# Approximate values from a learned model (not first-principles results)

## BeSe(110) (F-43m) deposited on AlN(10-10) (P6_3mc)
ML-r2SCAN+rVV10 with HSE06 band edges results
valence offset (film less substrate): 1.48 eV

## PbIn2O4 (P21/c)
ML-r²SCAN results
shear modulus: 42.0 GPa

## 59SrO–31GeO2–10MgO glass (mol%)
an ML model of a learned potential results
density: 4.19 g/cm³

## amorphous Al64Si25Y11 oxide
ML-r²SCAN results
remark: a learned potential made the glass
formation energy: -3.15 eV/atom

## ZrZn2 on CdTe(001)
ML-r²SCAN results
interface energy: 0.30 J/m²

## NdDy3 (#194), (10-10) surface plane
ML-r2SCAN+rVV10 results
work function: 3.28 eV

## LiBe2NbO4 (#194), Nb vacancy (V_Nb), at the chemical potential limit most favorable to the defect
ML-r2SCAN with HSE06 band edges results
remark: further charges may be stable
formation energy with Fermi level in mid gap: 1.85 eV

## V2WS8 (Cm)
ML-HSE06 results
electronic permittivity: 9.7

## Mg2CdTe3 (Cc), (010) surface
ML-r2SCAN+rVV10 results
ionization energy: 5.99 eV

## Y2IrSb (#38)
ML-r²SCAN results
plasma frequency: 2.32 eV

## AgGdSe2 (#166)
ML-r²SCAN results
electron effective mass: 1.06 electron masses

## monolayer ZrS2 on Ir(100)
ML-r2SCAN+rVV10 with HSE06 band edges results
remark: this method failed a lab check
electron barrier: 0.75 eV

## V (#223), dilute limit of Ga doping
ML-r²SCAN results
heat of solution from its element: -0.98 eV

## CrTiTaO6 (#102)
ML-r²SCAN results
shear modulus: 115 GPa

## interface between Au(001) and Sn-ended 211 MAX-type Zr2SnC(0001)
ML-r2SCAN+rVV10 results
remark: this method failed a lab check
work of separation: 2.51 J/m²

## AgIrPt (#59)
ML-r²SCAN results
formation energy: 0.03 eV per atom

## AlCrW2O8 (#1)
ML-r2SCAN+U results
hole mass: 7.2 m_e

## crystalline Mo3AlLa4 on amorphous HfO2
ML-r²SCAN results
remark: a learned potential made the glass
unrelaxed work of separation: 3.01 J/m²

## NaPaS3 (#221)
ML-r2SCAN+rVV10 results
electron effective mass: 3.8 electron masses

## BeAl2O4(100) (Pnma)/Xe(111) (Fm-3m) interface, fit 3
ML-r2SCAN+rVV10 results
remark: this method failed a lab check
work of separation: 0.28 J/m²

## interface of InAs with GaAs1−xSbx (x = 0.4375), coherently strained to (001)-oriented GaP0.6875Sb0.3125
ML-HSE06 + spin-orbit coupling results
remark: this method failed a lab check
hole barrier from the first layer into the second: -0.21 eV

## Pr3Zr3Sc3MnSb5Pd3 (#1)
ML-r²SCAN results
shear modulus: 41.8 GPa

## KMgH3(110) (Pm-3m) deposited on CuGaS2(101) (I-42d)
ML-r2SCAN+rVV10 with HSE06 band edges results
valence offset (film less substrate): -1.52 eV

## CaSn (#221)
ML-r²SCAN results
phonon-limited resistivity at 300 K: 27.0 μΩ cm

## interface of YGaxSc1−xO3 (x = 0.25) with CaZrxSn1−xO3 (x = 0.75), coherently strained to (001)-oriented Ba0.5Sr0.5TiO3
an ML model of a dielectric-dependent hybrid + spin-orbit coupling results
remark: this method failed a lab check
hole barrier from the first layer into the second: 0.59 eV

## Sc3InS6 (R3)
ML-HSEsol results
remark: without LO-TO splitting
highest zone-center phonon: 362 cm⁻¹

## Y2CTe (R-3m), (0001) surface
ML-r²SCAN results
adsorption energy of H2O by r2SCAN: -1.04 eV

## ZrMn2Pb3O9 (#164), (10-13) surface plane
ML-r2SCAN+rVV10 results
ionization energy: 5.46 eV

## K2LaFeGe3SO9 (#6)
ML-rev-vdW-DF2 results
formation energy: -1.96 eV per atom

## NdCuO3 (#57)
ML-HSE06 results
electronic permittivity: 5.30

## Rb3FeNCl4F4 (#9)
ML-HSE06 results
estimated band gap: 3.19 eV

## amorphous As93Ga7 oxide
an ML model of a learned potential results
density: 3.53 g/cm³